{"compound": "CaZnO2", "space_group": "P3m1", "method": "ML-r2SCAN", "longitudinal e_max [C/m²]": 1.9}
{"compound": "PtAuS4", "space_group": "C2/m", "method": "ML-r2SCAN+rVV10", "Young's modulus E [GPa]": 73}
{"compound": "monoclinic La₄Ho₂Pd₂O₁₁", "space_group": "No. 8", "method": "ML-r2SCAN + spin-orbit coupling", "conduction band spin-splitting energy [meV]": 0}
{"compound": "orthorhombic Ca₄Zr₈Ti₃CN₄", "space_group": "No. 38", "method": "ML-r2SCAN", "imaginary part of the interband dielectric function at 1 eV": 26}
{"compound": "K2BiTi2NbO9", "space_group": "P-1", "method": "ML-HSE06", "electronic contribution to the polarizability [Å³ per formula unit]": 27}
{"compound": "orthorhombic Na₃CuI₄", "space_group": "No. 31", "method": "ML-r2SCAN+rVV10 shifted to the HSE06 gap", "estimated onset–gap separation (E_onset − E_gap) [eV]": 0.09}
{"compound": "orthorhombic Ba₄CoTaO₈", "space_group": "No. 65", "method": "ML-r2SCAN+U", "estimated rate of change of the minimum vertical gap with the natural logarithm of volume [eV]": -0.4}
{"compound": "cubic VCo₄Pd", "space_group": "No. 216", "method": "ML-r2SCAN", "root mean square (RMS) electron velocity on the Fermi surface [×10⁵ m/s]": 2.6}